Values estimated by a neural network for real and hypothetical materials.

ML-r2SCAN run on IrIn5Sn2 in Pbam finished: Drude plasma energy ħΩ_p = 4.5 eV
ML-r2SCAN run on Hf3Re electrode on HfO2 (remark: a learned potential made the glass) finished: unrelaxed W_sep = 3.7 J/m2